Estimates for ideal, clean interfaces

P4/mmm MnIr(112) on Im-3m W(110) by ML-predicted r2SCAN+rVV10 -> ideal work of separation (W_sep) 4.74 J m-2
monoclinic NbAs2 (001)/CaFe2O4-type SrY2O4 (101) interface by ML-predicted r2SCAN+rVV10 (remark: this method failed a lab check: work of separation) -> ideal work of separation (W_sep) 1.24 J m-2
orthorhombic Ti3B4 (001)/hexagonal YGa2 (10-11) interface by ML-predicted r2SCAN+rVV10 -> ideal work of separation (W_sep) 2.4 J m-2
Im-3m Ta(110) on P6/mmm SrPd5(10-10) by ML-predicted r2SCAN+rVV10 -> ideal work of separation (W_sep) 4.83 J m-2
rutile IrO2 (110)/tetragonal Nb3Si2 (100) interface by ML-predicted r2SCAN+rVV10 -> ideal work of separation (W_sep) 4.41 J m-2
hexagonal InGaO3 (11-20)/tetragonal BaZrN2 (001) interface by ML-predicted r2SCAN+rVV10 -> ideal work of separation (W_sep) 2.02 J m-2
I4/mmm In(101) on R-3m Ba2NF(01-12) by ML-predicted r2SCAN+rVV10 (remark: this method failed a lab check: work of separation) -> ideal work of separation (W_sep) 0.58 J m-2
Pnma MoGe2(001) on I41/amd CaCrO4(100) by ML-predicted r2SCAN+rVV10 (remark: this method failed a lab check: work of separation) -> ideal work of separation (W_sep) 1.52 J m-2